Na(110) on InTaO4(010) (wolframite structure)
functional: ML-r²SCAN+rVV10
remark: this method failed a lab check
work of separation: 1.29 J/m²

Au (111)/Y2Si2O7 (110) stack
functional: ML-r²SCAN+rVV10
remark: this method failed a lab check
work of separation: 0.71 J/m²

CoAl (110)/MgTiO3 (0001) stack
functional: ML-r²SCAN+rVV10
remark: this method failed a lab check
work of separation: 0.83 J/m²

Ca (001)/TiC (110) stack
functional: ML-r²SCAN+rVV10
remark: this method failed a lab check
work of separation: 2.60 J/m²

Cr(110) on Pd2Si(10−11) (Fe2P structure)
functional: ML-r²SCAN+rVV10
remark: this method failed a lab check
work of separation: 3.33 J/m²

Cu3Au (111)/YF3 (010) stack
functional: ML-r²SCAN+rVV10
remark: this method failed a lab check
work of separation: 0.39 J/m²

Pd(001) on Ta-ended TaN(0001) (tungsten carbide structure)
functional: ML-r²SCAN+rVV10
remark: this method failed a lab check
work of separation: 5.90 J/m²

Ga (010)/ZrO2-terminated BaZrO3 (001) stack
functional: ML-r²SCAN+rVV10
remark: this method failed a lab check
work of separation: 0.93 J/m²

Pd(001) on V-ended V3Si(111) (A15 structure)
functional: ML-r²SCAN+rVV10
remark: this method failed a lab check
work of separation: 4.92 J/m²

Ca (111)/O-terminated PdCoO2 (0001) stack
functional: ML-r²SCAN+rVV10
remark: this method failed a lab check
work of separation: 4.29 J/m²

Ni (001)/MoO2 (010) stack
functional: ML-r²SCAN+rVV10
remark: this method failed a lab check
work of separation: 2.27 J/m²

Ir (111)/Mo2C (110) stack
functional: ML-r²SCAN+rVV10
remark: this method failed a lab check
work of separation: 4.74 J/m²

TiN (001)/Pd2Si (10−11) stack
functional: ML-r²SCAN+rVV10
remark: this method failed a lab check
work of separation: 1.68 J/m²

Cu (001)/Sr-terminated SrZrO3 (010) stack
functional: ML-r²SCAN+rVV10
remark: this method failed a lab check
work of separation: 0.99 J/m²

Pb(001) on LiAlO2(100) (γ-LiAlO2 structure)
functional: ML-r²SCAN+rVV10
remark: this method failed a lab check
work of separation: 0.29 J/m²

Al (111)/Y2Si2O7 (111) stack
functional: ML-r²SCAN+rVV10
remark: this method failed a lab check
work of separation: 0.83 J/m²

Sn (100)/ZnWO4 (010) stack
functional: ML-r²SCAN+rVV10
remark: this method failed a lab check
work of separation: 0.44 J/m²

Pt (001)/W5Si3 (101) stack
functional: ML-r²SCAN+rVV10
remark: this method failed a lab check
work of separation: 5.08 J/m²

W (110)/HfSi (111) stack
functional: ML-r²SCAN+rVV10
remark: this method failed a lab check
work of separation: 4.38 J/m²

Ga (010)/RuB2 (110) stack
functional: ML-r²SCAN+rVV10
remark: this method failed a lab check
work of separation: 2.60 J/m²

Zn (0001)/HfC (110) stack
functional: ML-r²SCAN+rVV10
remark: this method failed a lab check
work of separation: 3.03 J/m²

Au (111)/MgGa2O4 (001) stack
functional: ML-r²SCAN+rVV10
remark: this method failed a lab check
work of separation: 0.73 J/m²

In (101)/TaB (101) stack
functional: ML-r²SCAN+rVV10
remark: this method failed a lab check
work of separation: 2.32 J/m²

CuAu (101)/rutile-type GeO2 (101) stack
functional: ML-r²SCAN+rVV10
remark: this method failed a lab check
work of separation: 1.15 J/m²

V (110)/LiCl (110) stack
functional: ML-r²SCAN+rVV10
remark: this method failed a lab check
work of separation: 0.85 J/m²

Au (001)/W2C (111) stack
functional: ML-r²SCAN+rVV10
remark: this method failed a lab check
work of separation: 3.05 J/m²

La (111)/B2O3 (01−11) stack
functional: ML-r²SCAN+rVV10
remark: this method failed a lab check
work of separation: 0.87 J/m²

V (110)/Mo-terminated Mo3Si (110) stack
functional: ML-r²SCAN+rVV10
remark: this method failed a lab check
work of separation: 5.05 J/m²

Al(001) on PtCoO2(11−20) (delafossite structure)
functional: ML-r²SCAN+rVV10
remark: this method failed a lab check
work of separation: 3.41 J/m²

Ir (001)/BaO-terminated BaZrO3 (001) stack
functional: ML-r²SCAN+rVV10
remark: this method failed a lab check
work of separation: 1.26 J/m²

NiAl (110)/Y2SiO5 (001) stack
functional: ML-r²SCAN+rVV10
remark: this method failed a lab check
work of separation: 1.10 J/m²

W (110)/CaTiO3 (001) stack
functional: ML-r²SCAN+rVV10
remark: this method failed a lab check
work of separation: 2.00 J/m²